## ordered Hf0.5Ti0.5Ta2 in F-43m
ML-r²SCAN results
cohesive energy with spin-orbit coupling: 6.64 eV/atom